Predictions of a model fitted to DFT (not first-principles results).

At the ML-DFT-r2SCAN level, Sc3BiSe6 (P21/m, #11) shows a band center of the strongest IR absorption of 171 cm⁻¹.
According to ML-r²SCAN and HSE06, double perovskite TiZnGd2O6 has a band center of the strongest IR absorption of 255 cm⁻¹.
According to ML-DFT-r2SCAN, AlNaCsFrF6 (Pmmm, #47) has a band center of the strongest IR absorption of 532 cm⁻¹.
According to ML-DFT-r2SCAN, CdMg2Te3 (Imm2, #44) has a band center of the strongest IR absorption of 244 cm⁻¹.
At the ML-r²SCAN+rVV10 and PBEsol+U level, Ag2La2SrBaSe2S4 (Cmcm, #63) shows a band center of the strongest IR absorption of 176 cm⁻¹.
At the ML-DFT-r2SCAN level, Cd2S3I (C2/c, #15) shows a band center of the strongest IR absorption of 158 cm⁻¹.
According to ML-DFT-r2SCAN, Ti2Mg3La4O13 (C2, #5) has a band center of the strongest IR absorption of 266 cm⁻¹.
At the ML-DFT-r2SCAN level, Si2Sn3GeO12 (I41md, #109) shows a band center of the strongest IR absorption of 584 cm⁻¹.
According to ML-DFT-r2SCAN, CaHfV2O8 (P-3m1) has a band center of the strongest IR absorption of 754 cm⁻¹.
At the ML-DFT-r2SCAN level, InNa3Br6 (C2/m, #12) shows a band center of the strongest IR absorption of 166 cm⁻¹.
According to ML-r²SCAN+U and HSE06, KNiSe2O8 (P-1, #2) has a band center of the strongest IR absorption of 784 cm⁻¹.
According to ML-r²SCAN+U and HSE06, Mg14ZnNiO16 (Pmmm) has a band center of the strongest IR absorption of 388 cm⁻¹.